Approximate values from a learned model for possibly hypothetical materials.

We ran ML-r2SCAN+rVV10 on non-crystalline gallium zirconium oxynitride (Ga0.76Zr0.24O0.47N0.767) (remark: a learned potential made the glass) and found that its E is 138 GPa. We ran ML-r2SCAN+rVV10 on non-crystalline As0.57Te0.29Se0.14 (remark: a learned potential made the glass) and found that its E is 20 GPa.